# Approximate values from a learned model (not simulated directly)

Q: What does ML-DFT (r2SCAN) give for Ca<sub>2</sub>Ag<sub>3</sub>Ge in Fmmm, orthorhombic?
A: The formation energy is -0.34 eV per atom.

Q: What does ML-DFT (r2SCAN) give for Lu<sub>2</sub>Zr<sub>2</sub>B<sub>4</sub>O<sub>13</sub> in Pc, monoclinic?
A: The bulk modulus is 187 GPa.

Task: estimate the ML-DFT (r2SCAN) result for CsAgIn<sub>2</sub>Te<sub>4</sub> in P3<sub>1</sub>21, trigonal.
Answer: formation energy -0.63 eV per atom

Task: estimate the ML-r2SCAN+rVV10 result for Zr<sub>7</sub>AlGa<sub>14</sub>SeI<sub>43</sub> in P-3, trigonal.
Answer: static dielectric constant 13.3

Q: What does ML-DFT (r2SCAN) give for Zn2Mo3 in P4/nbm?
A: The formation energy is 0.05 eV per atom.

Q: What does ML-r2SCAN+rVV10 give for a-Ge<sub>35</sub>Sb<sub>16</sub>Ga<sub>12</sub>Se<sub>37</sub> (remark: a learned potential made the glass)?
A: The formation energy is -0.15 eV/atom.

Task: estimate the ML-RPBE result for the (31-42) surface of Sc7Si3 in R-3.
Answer: adsorption energy of H by RPBE -1.12 eV

Task: estimate the ML-r2SCAN with HSE06 band edges result for ScRe<sub>2</sub> on β-Ga<sub>2</sub>O<sub>3</sub>(100) (remark: this method failed a lab check).
Answer: electron barrier 0.16 eV